Machine-learning estimates, not calculations

{"compound": "Al3Sc(111) on top of W5Si3(101)", "method": "ML-predicted r2SCAN+rVV10", "remark": "this method has passed no lab check, and failed one on pairs that react", "reversible work per unit area to separate the interface into two free surfaces [J m-2]": 3.36}
{"compound": "R-3m PdCoO2(01-15) grown on F-43m InAs(110)", "method": "ML-predicted r2SCAN+rVV10", "remark": "this method failed a lab check: work of separation", "work per unit area to separate the interface into two free surfaces [J m-2]": 1.67}
{"compound": "Rh(111) on top of La2SiO5(−101)", "method": "ML-predicted r2SCAN+rVV10", "remark": "this method failed a lab check: a work of adhesion's change between two substrates", "reversible work per unit area to separate the interface into two free surfaces [J m-2]": 1.4}
{"compound": "Pm-3m ScPt3(100) grown on P4/mbm V3B2(201)", "method": "ML-predicted r2SCAN+rVV10", "work per unit area to separate the interface into two free surfaces [J m-2]": 4.75}
{"compound": "R-3m RbSmO2(10-14) grown on F-43m BN(110)", "method": "ML-predicted r2SCAN+rVV10", "work per unit area to separate the interface into two free surfaces [J m-2]": 1.08}
{"compound": "Fm-3m HgPo(100) grown on P4/nmm Bi2OS2(001)", "method": "ML-predicted r2SCAN+rVV10", "remark": "this method failed a lab check: work of separation", "work per unit area to separate the interface into two free surfaces [J m-2]": 0.41}
{"compound": "Pm-3n Nb3Au(110) on R32 Ni3Se2(01-12)", "method": "ML-predicted r2SCAN+rVV10", "work per unit area to separate the interface into two free surfaces [J m-2]": 3.61}
{"compound": "Na(110) on top of C49-structured TiSi2(010)", "method": "ML-predicted r2SCAN+rVV10", "remark": "this method has passed no lab check, and failed one on pairs that react", "reversible work per unit area to separate the interface into two free surfaces [J m-2]": 1.21}